# A fitted model's guesses for known or invented materials

| formula | symmetry | method | plasma frequency [eV] |
|---|---|---|---|
| Zr4In2BH | P-3m1 | ML-r2SCAN | 3.2 |
| Ca2La2Dy2ZrCu7 | P3m1 | ML-r2SCAN | 3.2 |
| Ca3Cr4Fe2As6 | I4/mmm | ML-r2SCAN | 2.0 |
| Ni3Au3Pt2 | Immm | ML-r2SCAN | 5.0 |
| Ho9Sc6CrS20 | R3m | ML-r2SCAN | 1.4 |
| Y60Al6In9Pd3Pt2 | P3m1 | ML-r2SCAN | 1.1 |
| Sc2OsPb | P4/mmm | ML-r2SCAN+rVV10 | 4.9 |
| Sr2In2CuGePt4 | P3m1 | ML-r2SCAN | 4.9 |